Surrogate-model predictions

formula  functional  remark  W$_{sep}$ [J m⁻²]
Pt(111) on Ta-ended TaN(0001) (ε-TaN structure)  ML-predicted r²SCAN+rVV10  this method has passed no lab check, and failed one on pairs that react  6.4